Machine-learning estimates, not calculations

We ran ML-estimated r²SCAN+rVV10 on Ir (001) on TaC (001) (rock salt type) (remark: this method has passed no lab check, and failed one on pairs that react) and found that its ideal work of separation (W_sep) is 4.16 J/m^2.

We ran ML-estimated r²SCAN+rVV10 on MgCu2-type YPt2 (110)/tetragonal MoO2 (100) and found that its separation work is 2.6 J/m^2.

We ran ML-estimated r²SCAN+rVV10 on P4/mmm TiAlN2(001) [rock salt (100)] on P-4m2 InGaP2(001) [zincblende (100)] (remark: this method failed a lab check: work of separation) and found that its separation work is 1.83 J/m^2.

We ran ML-estimated r²SCAN+rVV10 on half-Heusler ThNiSn (110)/tetragonal PdS (110) and found that its separation work is 2.63 J/m^2.

When tetragonal K2PtCl4 (001)/monoclinic TiS3 (001) is calculated with ML-estimated r²SCAN+rVV10, the separation work is 0.19 J/m^2.

We ran ML-estimated r²SCAN+rVV10 on trigonal CaI2 (0001)/cubic AlP (100) and found that its separation work is 0.22 J/m^2.

When 3C-Ag (111)/body-centered cubic Ta (111) is calculated with ML-estimated r²SCAN+rVV10, the separation work is 2.81 J/m^2.

When cubic Rb2S (110)/orthorhombic La2TiO5 (001) is calculated with ML-estimated r²SCAN+rVV10, the separation work is 0.98 J/m^2.

We ran ML-estimated r²SCAN+rVV10 on cubic SrMg (111)/rhombohedral Ba3As2O8 (0001) (remark: this method failed a lab check: work of separation) and found that its separation work is 1.03 J/m^2.

We ran ML-estimated r²SCAN+rVV10 on cubic LaMg2 (110)/tetragonal Th2N2Te (103) (remark: this method failed a lab check: work of separation) and found that its separation work is 1.24 J/m^2.

We ran ML-estimated r²SCAN+rVV10 on WC-type ZrTe (10-10)/tetragonal CdSnAs2 (110) (remark: this method failed a lab check: work of separation) and found that its separation work is 0.28 J/m^2.

When I-42d CuAlS2(101) on P-3m1 HfS2(0001) is calculated with ML-estimated r²SCAN+rVV10, the separation work is 0.25 J/m^2.

When I4/mcm Nb5Si3(110) on P-4m2 InGaAs2(112) [zincblende (110)] is calculated with ML-estimated r²SCAN+rVV10 (remark: this method failed a lab check: work of separation), the separation work is 2.55 J/m^2.

When P-3m1 HfTe2(0001) on P42/mnm Ti2N(110) is calculated with ML-estimated r²SCAN+rVV10, the separation work is 1.86 J/m^2.

We ran ML-estimated r²SCAN+rVV10 on I-43d Y2C3(100) on I41/amd Sn(110) and found that its separation work is 1.8 J/m^2.

We ran ML-estimated r²SCAN+rVV10 on cubic CoSi (111)/MgCu2-type HfMo2 (111) and found that its separation work is 4.69 J/m^2.

When monoclinic NbAs2 (10-1)/tetragonal CuAu (110) is calculated with ML-estimated r²SCAN+rVV10, the separation work is 1.82 J/m^2.

We ran ML-estimated r²SCAN+rVV10 on Fm-3m PmPo(100) on Fm-3m PbS(100) (remark: this method failed a lab check: work of separation) and found that its separation work is 0.8 J/m^2.

We ran ML-estimated r²SCAN+rVV10 on Pm-3n V3Sn(111) on I4/mmm Gd2BiO2(101) and found that its separation work is 2.48 J/m^2.

We ran ML-estimated r²SCAN+rVV10 on P-62m Pd2Ge(10-10) on P6/mmm YB2(10-11) and found that its separation work is 3.09 J/m^2.

When Ni (001) on MgB2 (10−11) (aluminium diboride type) is calculated with ML-estimated r²SCAN+rVV10 (remark: this method has passed no lab check, and failed one on pairs that react), the ideal work of separation (W_sep) is 4.25 J/m^2.

We ran ML-estimated r²SCAN+rVV10 on Fd-3m SrPd2(111) on Pm-3n Cr3Si(111) and found that its separation work is 2.64 J/m^2.

When Pnma YF3(111) on Fm-3m Li2Te(110) is calculated with ML-estimated r²SCAN+rVV10, the separation work is 1.01 J/m^2.

We ran ML-estimated r²SCAN+rVV10 on hexagonal Tb (0001)/rhombohedral RbNdSe2 (10-14) (remark: this method failed a lab check: work of separation) and found that its separation work is 1.21 J/m^2.

When orthorhombic NiGe (001)/orthorhombic BaCO3 (100) is calculated with ML-estimated r²SCAN+rVV10 (remark: this method failed a lab check: work of separation), the separation work is 0.55 J/m^2.

When P63/mmc Cr2AlC(10-10) on Pm-3m YPt3(110) is calculated with ML-estimated r²SCAN+rVV10, the separation work is 3.25 J/m^2.

When tetragonal PtS (101)/trigonal GeO2 (01-11) is calculated with ML-estimated r²SCAN+rVV10, the separation work is 1.17 J/m^2.

When cubic Ge (110)/tetragonal AgGaS2 (101) is calculated with ML-estimated r²SCAN+rVV10, the separation work is 1.07 J/m^2.

When rhombohedral perovskite LaCuO3 (01-12)/tetragonal Ga2AsP (001) [zincblende (100)] is calculated with ML-estimated r²SCAN+rVV10 (remark: this method failed a lab check: work of separation), the separation work is 3.12 J/m^2.

When skutterudite IrAs3 (100)/cubic MgSe (100) is calculated with ML-estimated r²SCAN+rVV10, the separation work is 0.39 J/m^2.

When F-43m GaP(100) on R-3 BiI3(0001) is calculated with ML-estimated r²SCAN+rVV10, the separation work is 0.33 J/m^2.

When Fm-3m HfC(100) on I-42d MgGeP2(110) is calculated with ML-estimated r²SCAN+rVV10 (remark: this method failed a lab check: work of separation), the separation work is 1.35 J/m^2.